Compound & Method & Remark & Vth change [V] \\
\hline
amorphous SiO$_2$/HfO$_2$ stack with an oxide layer whose cations are 75% phosphorus and 25% protactinium & ML-r2SCAN & a learned potential made the glass; this method failed a lab check; the HfO2 is largely crystalline & -0.555 \\
amorphous SiO2/HfO2 with an oxide layer of 75% Eu and 25% Ce & ML-r2SCAN & a learned potential made the glass; this method failed a lab check; the HfO2 is largely crystalline & -0.434 \\
amorphous SiO$_2$/HfO$_2$ stack with an oxide layer whose cations are 50% actinium and 50% aluminum & ML-r2SCAN & a learned potential made the glass; this method failed a lab check; the HfO2 is largely crystalline & -0.337 \\
amorphous SiO$_2$/HfO$_2$ stack with an oxide layer whose cations are 75% thallium and 25% strontium & ML-r2SCAN & a learned potential made the glass; this method failed a lab check; the HfO2 is largely crystalline & -1.179 \\
stack with a mixed oxide of dysprosium (50%) and zirconium (50%) between amorphous SiO$_2$ and amorphous HfO$_2$ at a coverage of 10.9×10¹⁴ cations/cm² & ML-r2SCAN & a learned potential made the glass; this method failed a lab check; the HfO2 is largely crystalline & -0.233 \\
amorphous SiO2/HfO2 with an oxide layer of 50% Li and 50% Gd & ML-r2SCAN & a learned potential made the glass; this method failed a lab check; the HfO2 is largely crystalline & -0.698 \\
stack with a mixed oxide of sodium (50%) and indium (50%) between amorphous SiO$_2$ and amorphous HfO$_2$ at a coverage of 3.6×10¹⁴ cations/cm² & ML-r2SCAN & a learned potential made the glass; this method failed a lab check; the HfO2 is largely crystalline & -0.987 \\
RbO_x-inserted amorphous SiO$_2$/HfO$_2$ & ML-r2SCAN & a learned potential made the glass; this method failed a lab check; the HfO2 is largely crystalline & -2.192 \\
amorphous SiO$_2$/HfO$_2$ stack with an oxide layer whose cations are 75% uranium and 25% cerium & ML-r2SCAN & a learned potential made the glass; this method failed a lab check; the HfO2 is largely crystalline & -0.337 \\
amorphous SiO2/HfO2 with an oxide layer of Zr, at 10.9×10¹⁴ cations/cm² & ML-r2SCAN & a learned potential made the glass; this method failed a lab check; the HfO2 is largely crystalline & -0.091 \\
amorphous SiO2/HfO2 with an oxide layer of 50% Po and 50% Pm & ML-r2SCAN & a learned potential made the glass; this method failed a lab check; the HfO2 is largely crystalline & -0.773 \\
amorphous SiO2/HfO2 with an oxide layer of 50% Nd and 50% Rb & ML-r2SCAN & a learned potential made the glass; this method failed a lab check; the HfO2 is largely crystalline & -1.299 \\
amorphous SiO$_2$/HfO$_2$ stack with an oxide layer whose cations are 75% uranium and 25% niobium & ML-r2SCAN & a learned potential made the glass; this method failed a lab check; the HfO2 is largely crystalline & -0.248 \\
SmO_x-inserted amorphous SiO$_2$/HfO$_2$ & ML-r2SCAN & a learned potential made the glass; this method failed a lab check; the HfO2 is largely crystalline & -0.492 \\
amorphous SiO$_2$/HfO$_2$ stack with an oxide layer whose cations are 75% strontium and 25% zirconium & ML-r2SCAN & a learned potential made the glass; this method failed a lab check; the HfO2 is largely crystalline & -0.946 \\
amorphous SiO$_2$/HfO$_2$ stack with an oxide layer whose cations are 75% promethium and 25% beryllium & ML-r2SCAN & a learned potential made the glass; this method failed a lab check; the HfO2 is largely crystalline & -0.442 \\